Machine-learning estimates, not calculations

surrogate r2SCAN+rVV10 gives orthorhombic barium bromide (100)/trirutile magnesium bismuthate (100) a work of separation W_sep of 0.71 J/m². surrogate r2SCAN+rVV10 gives tetragonal cesium azide (110)/monoclinic PbTi3O7(001) a work of separation W_sep of 0.28 J/m². surrogate r2SCAN+rVV10 gives fcc platinum(100)/tetragonal Mn2Au(103) a work of separation W_sep of 4.28 J/m². surrogate r2SCAN+rVV10 predicts that the interface between barium(110) and Ti-terminated Ti2AlN(0001) (211 MAX structure) (remark: this method has passed no lab check, and failed one on pairs that react) has a work of separation W_sep of 2.02 J/m².